ML-r²SCAN+rVV10 and r²SCAN gives CaYAgTe2Se in Cmcm a polaronic hole mass of 0.52 m₀.